ML estimates for possibly hypothetical materials

Hf<sub>2</sub>Sc<sub>2</sub>O<sub>7</sub> (P2<sub>1</sub>/m)
functional: ML-r2SCAN+rVV10
estimated band-gap energy: 3.97 eV

CoAsP (Pmn2<sub>1</sub>)
functional: ML-r²SCAN
estimated band-gap energy: 0.00 eV

Cu<sub>2</sub>SiO<sub>4</sub> (I4<sub>1</sub>/amd)
functional: ML-r²SCAN
estimated band-gap energy: 1.41 eV

Ta<sub>3</sub>AsS<sub>6</sub> (P6<sub>3</sub>22)
functional: ML-r²SCAN
estimated band-gap energy: 0.00 eV

AuPd<sub>12</sub>Sb<sub>3</sub> (P4/mmm)
functional: ML-r²SCAN
estimated band-gap energy: 0.00 eV

NbCuF<sub>6</sub> (R-3)
functional: ML-r2SCAN+rVV10
estimated band-gap energy: 0.83 eV

GaSbS (P2<sub>1</sub>)
functional: ML-r2SCAN+rVV10
estimated band-gap energy: 1.29 eV

PdRh<sub>2</sub>La<sub>2</sub> (Cc)
functional: ML-r²SCAN
estimated band-gap energy: 0.00 eV